formula	functional	remark	estimated optical band gap Eg from the Tauc plot [eV]
melt-quenched amorphous aluminum hafnium zirconium oxide (Al0.53Hf0.37Zr0.1O1.735)	ML-r2SCAN with HSE06's shift	a learned potential made the glass; this method failed a lab check	5.6
amorphous Si47Ge36Ta17 oxide	ML-r2SCAN with HSE06's shift	a learned potential made the glass; this method failed a lab check	5.5
melt-quenched amorphous Te-As-S-Ge (27 at.% As, 17 at.% S and 14 at.% Ge, balance Te)	ML-r2SCAN with HSE06's shift	a learned potential made the glass; this method failed a lab check	0.8
amorphous Zn70Sn13In10W7 oxide	ML-r2SCAN with HSE06's shift	a learned potential made the glass; this method failed a lab check	2.7
amorphous As12Zn9Te79	ML-r2SCAN with HSE06's shift	a learned potential made the glass; this method failed a lab check	0.6
melt-quenched amorphous silicon magnesium germanium oxide (Si0.56Mg0.37Ge0.07O1.63)	ML-r2SCAN with HSE06's shift	a learned potential made the glass; this method failed a lab check	5.5
amorphous Sb24Ge15Se48S13	ML-r2SCAN with HSE06's shift	a learned potential made the glass; this method failed a lab check	1.6
a-In-Y-P-Si (22 at.% Y, 10 at.% P and 5 at.% Si, balance In)	ML-r2SCAN with HSE06's shift	a learned potential made the glass; this method failed a lab check	1.6
amorphous Ge54W46 oxide	ML-r2SCAN with HSE06's shift	a learned potential made the glass; this method failed a lab check	4.4
amorphous Sb23Si28Sn14Te35	ML-r2SCAN with HSE06's shift	a learned potential made the glass; this method failed a lab check	0.4
melt-quenched amorphous S-Ga-Ge-Te (30 at.% Ga, 25 at.% Ge and 14 at.% Te, balance S)	ML-r2SCAN with HSE06's shift	a learned potential made the glass; this method failed a lab check	1.0
amorphous Ni50Sb25Pb25 oxide	ML-r2SCAN with HSE06's shift	a learned potential made the glass; this method failed a lab check	3.2
melt-quenched amorphous Te-Ge-S (27 at.% Ge and 7 at.% S, balance Te)	ML-r2SCAN with HSE06's shift	a learned potential made the glass; this method failed a lab check	0.6
melt-quenched amorphous Se-Al (14 at.% Al, balance Se)	ML-r2SCAN with HSE06's shift	a learned potential made the glass; this method failed a lab check	1.4
melt-quenched amorphous Hf33.2Zn2.5O55.3N9	ML-r2SCAN with HSE06's shift	a learned potential made the glass; this method failed a lab check	4.2
melt-quenched amorphous aluminum zirconium hafnium oxide (Al0.49Zr0.39Hf0.12O1.755)	ML-r2SCAN with HSE06's shift	a learned potential made the glass; this method failed a lab check	5.4